{"formula": "Al5Ni3Ba4O16", "sg": "C2/m", "xc": "ML-HSE06", "heat of formation [eV atom⁻¹]": -2.55}
{"formula": "Mo5MgY18O36", "sg": "P3", "xc": "ML-r2SCAN+U", "heat of formation [eV atom⁻¹]": -3.44}
{"formula": "IrLaCa", "sg": "P4/mmm", "xc": "ML-r²SCAN", "heat of formation [eV atom⁻¹]": -0.51}
{"formula": "ScGe3", "sg": "Immm", "xc": "ML-PBEsol", "heat of formation [eV atom⁻¹]": -0.41}
{"formula": "ReHf2N2", "sg": "I4/mmm", "xc": "ML-r²SCAN", "heat of formation [eV atom⁻¹]": -1.44}
{"formula": "NpAs", "sg": "Pm-3m", "xc": "ML-r²SCAN", "heat of formation [eV atom⁻¹]": -1.06}
{"formula": "Pd3NiCa2As4", "sg": "P-4m2", "xc": "ML-r²SCAN", "heat of formation [eV atom⁻¹]": -0.73}
{"formula": "Be2Ti2Se", "sg": "P6_3/mmc", "xc": "ML-r²SCAN", "heat of formation [eV atom⁻¹]": -0.59}
{"formula": "KYSe2O8", "sg": "I-4", "xc": "ML-r²SCAN", "heat of formation [eV atom⁻¹]": -1.65}
{"formula": "URb2O4", "sg": "I4/mmm", "xc": "ML-r²SCAN", "heat of formation [eV atom⁻¹]": -2.84}
{"formula": "GaCu3Pt4", "sg": "I4/mmm", "xc": "ML-r²SCAN", "heat of formation [eV atom⁻¹]": -0.35}
{"formula": "RuCd3O5", "sg": "P4/mbm", "xc": "ML-r²SCAN", "heat of formation [eV atom⁻¹]": -1.11}